These calculated values have been blurred a little, so none is exact

compound & case & method & remark & activation energy for migration (along [0 0 1]) [eV] \\
\hline
polar orthorhombic HfO2 & Mg on the Hf site paired with a Hf vacancy [-6] & approximate HSE06 & The guest and the vacancy have formal charges of one sign, so they may repel, and be kept together only by the definition & 2.71 \\